According to ML-r²SCAN, B3Mo3C (space group P2) has an orientation-averaged linear expansion coefficient α(300 K) of 5 10⁻⁶/K.
According to ML-r2SCAN, quasi-harmonic to first order, tungsten carbide (space group I4_1md) has a r2SCAN-calculated average linear thermal expansivity at room temperature of 3 10⁻⁶/K.
According to ML-r2SCAN, quasi-harmonic to first order, MnHfN (space group Cmmm) has a r2SCAN-calculated average linear thermal expansivity at room temperature of 8 10⁻⁶/K.
According to ML-r2SCAN, quasi-harmonic to first order, YNaSe2 (space group R-3m) has a r2SCAN-calculated average linear thermal expansivity at room temperature of 18 10⁻⁶/K.
At the ML-r2SCAN, quasi-harmonic to first order level, Al4Lu2Ca6O15 (space group Cmcm) shows a r2SCAN-calculated average linear thermal expansivity at room temperature of 8 10⁻⁶/K.
According to ML-r²SCAN, Ca2O3 (space group P2_1/c) has an orientation-averaged linear expansion coefficient α(300 K) of 12 10⁻⁶/K.
At the ML-r2SCAN, quasi-harmonic to first order level, Y2CI (space group P63/mmc) shows a r2SCAN-calculated average linear thermal expansivity at room temperature of 12 10⁻⁶/K.
According to ML-r2SCAN, quasi-harmonic to first order, LaB2C (space group R-3m) has a r2SCAN-calculated average linear thermal expansivity at room temperature of 7 10⁻⁶/K.
According to ML-r²SCAN, Sn2Zn2Ba (space group P4/nmm) has an orientation-averaged linear expansion coefficient α(300 K) of 18 10⁻⁶/K.
At the ML-r2SCAN+rVV10, quasi-harmonic to first order level, NiAgSbS3 (space group P2_12_12_1) shows a r2SCAN-calculated average linear thermal expansivity at room temperature of 10 10⁻⁶/K.
At the ML-r²SCAN level, BeTe2As3 (space group Fdd2) shows an orientation-averaged linear expansion coefficient α(300 K) of 11 10⁻⁶/K.
At the ML-r2SCAN, quasi-harmonic to first order level, V12TiN3 (space group P-1) shows a r2SCAN-calculated average linear thermal expansivity at room temperature of 6 10⁻⁶/K.
At the ML-r2SCAN, quasi-harmonic to first order level, MgRh2S4 (space group Fd-3m) shows a r2SCAN-calculated average linear thermal expansivity at room temperature of 6 10⁻⁶/K.
According to ML-r²SCAN, BPF6 (space group P3) has an orientation-averaged linear expansion coefficient α(300 K) of 30 10⁻⁶/K.
At the ML-r²SCAN level, AgNbO4 (space group P2/c) shows an orientation-averaged linear expansion coefficient α(300 K) of 6 10⁻⁶/K.
According to ML-r2SCAN, quasi-harmonic to first order, GaTcSi (space group I4/mmm) has a r2SCAN-calculated average linear thermal expansivity at room temperature of 8 10⁻⁶/K.